Surrogate-model predictions

Formula; Symmetry; System; Method; Result
wurtzite AlN; -; Mo-on-Al substitution and one Ga atom in place of a host Al atom on neighbouring sites; surrogate HSE06; pair binding energy (Ga_Al(0) + Mo_Al(0) → Ga_Al–Mo_Al(0)) -0.02 eV
bixbyite In2O3; -; Ti substituting for In and a single La atom replacing In on neighbouring sites; ML-HSE06; pair binding energy for a Fermi level at the conduction band's bottom 0.18 eV
beta-Ga2O3; -; Fe-on-Ga substitution next to one Hf atom in place of a host Ga atom; estimated HSE06; binding energy (attraction positive) for Fe_Ga(0) + Hf_Ga(+1) → Fe_Ga–Hf_Ga(+1) 0.06 eV
α-quartz silicon(IV) oxide; -; complex of a Hf-for-Si substitution and interstitial vanadium; surrogate HSE06; binding energy (positive if they attract) (Hf_Si(0) + vanadium_i(0) → Hf_Si–vanadium_i(0)) 0.62 eV
4H-SiC; P63mc; Ti substituting for C beside As in place of one Si atom; ML-HSE06; binding energy of the +2 complex 0.24 eV
2H-WSe2; -; substitutional Hf on the W sublattice paired with Ti replacing a W atom; surrogate HSE06; fixed-charge binding energy for Hf_W(0) + Ti_W(-1) → Hf_W–Ti_W(-1) 0.21 eV
cubic diamond (C); -; Sc atom occupying a C site beside Au in place of one C atom; ML-predicted HSE06; association energy for Au_C(0) + Sc_C(0) → Au_C–Sc_C(0) 5.3 eV
rutile TiO2; P42/mnm; nearest-neighbour pair of the Br-on-O substitution and the O vacancy; ML-predicted HSE06; binding energy (positive if they attract) (Br_O(+3) + v_O(+2) → Br_O–v_O(+5)) 0.25 eV